monoclinic Sn2Bi5O12 [C2/m] / ML-HSE06 / predicted E_gap 0.03 eV
hexagonal WTeSe [P63mc] / ML-DD-r2SCANH with spin-orbit coupling / predicted E_gap 1.14 eV
orthorhombic Ni5In2Li6O10 [Pbcn] / ML-HSE06 / predicted E_gap 2.57 eV
CoNi14Pd [Amm2] / ML-HSE06 / predicted E_gap 0.00 eV